Rough figures, taken from calculations and perturbed at random.

Our approximate hybrid DFT (HSE06) estimate of the (-1/+1) CTL above the VBM for the complex formed by S replacing O and a K interstitial defect (S_O–K_i) in quartz (SiO2) (P3221) (remark: S_O–K_i(+1) is lower with its parts further apart; the host may rearrange around S_O–K_i(-1)) is 6.3 eV.
The approximate hybrid DFT (HSE06) functional places the (-3/-1) CTL above the VBM for the complex formed by La replacing Hf and Ta replacing Hf (La_Hf–Ta_Hf) in o-HfO2 (Pca21) at 5.6 eV.
For Ti replacing Al (Ti_Al) in AlN, we find the approximate hybrid DFT (HSE06) (0/+1) CTL above the VBM to be about 3.57 eV.
Checked the approximate hybrid DFT (HSE06) (+1/+2) CTL above the VBM for Si on Hf's site next to a vacancy of O in HfO2 (Pca21) and got about 3.78 eV.
In this work, the (-3/-2) CTL above the VBM for La on Hf's site next to Ti on Hf's site in HfZrO4 (Pc, an ordered alloy) at the approximate DFT (r2SCAN) level is 4.13 eV.
Estimated (-1/0) CTL above the VBM for the complex formed by Ag replacing Zn and a Zn monovacancy (Ag_Zn–V_Zn) in zinc-blende ZnS (F-43m) (remark: the host may rearrange around Ag_Zn–v_Zn(0); Ag_Zn–v_Zn can rearrange into a lower defect) (approximate hybrid DFT (HSE06)): 0.6 eV.
When the complex formed by Ti replacing Hf and a Hf monovacancy (Ti_Hf–V_Hf) in HfO2 (Pca21) (remark: the host may rearrange around Ti_Hf–v_Hf(0); the host may rearrange around Ti_Hf–v_Hf(-1); Ti_Hf–v_Hf can rearrange into a lower defect) is treated with approximate hybrid DFT (HSE06), the (-1/0) CTL above the VBM is 1.60 eV.
Approximate PBE0 puts the (0/+1) CTL above the VBM for an O monovacancy (V_O) in ZrHfO4 (Pc, long-range-ordered alloy) at about 4.33 eV.
Property: (0/+1) CTL above the VBM; system: Sc on Hf's site next to Sc on Hf's site in HfO2 (Pca21) (remark: the host may rearrange around Sc_Hf–Sc_Hf(+1)); approximate hybrid DFT (HSE06) value: 0.51 eV.
Applied to the complex formed by a substitutional Al impurity and a Fe interstitial defect (Al_Si–Fe_i) in Si, approximate hybrid DFT (HSE06) gives the (0/+1) CTL above the VBM as 0.4 eV.
